In3Au4O2 in C2/m was studied in ML-r2SCAN meta-GGA, where its imaginary dielectric function ε2 (interband only) at 0.75 eV equals 27.3. Within ML-r2SCAN meta-GGA, ReNb3B4 in Pmm2 is found to have an imaginary dielectric function ε2 (interband only) at 0.75 eV of 45.3. Nb4AuAlC2 in P-6m2 was studied in ML-r2SCAN meta-GGA, where its imaginary dielectric function ε2 (interband only) at 0.75 eV equals 47.0. La2InAl in Fm-3m was studied in ML-r2SCAN meta-GGA, where its imaginary dielectric function ε2 (interband only) at 0.75 eV equals 23.4. YNi2GeP in P4/nmm was studied in ML-r2SCAN meta-GGA, where its imaginary dielectric function ε2 (interband only) at 0.75 eV equals 33.1. Sc2Au3Cu2 in C2/m was studied in ML-r2SCAN meta-GGA, where its imaginary dielectric function ε2 (interband only) at 0.75 eV equals 37.1. Within ML-r2SCAN meta-GGA, ScMg14Sn in P4/mmm is found to have an imaginary dielectric function ε2 (interband only) at 0.75 eV of 100. Within ML-r2SCAN meta-GGA, Nb2NiN3 in P-4m2 is found to have an imaginary dielectric function ε2 (interband only) at 0.75 eV of 19.8.